| formula | space group | method | density [g/cm³] |
|---|---|---|---|
| sodium thioarsenate | I4̄3m | ML-r²SCAN | 2.6 |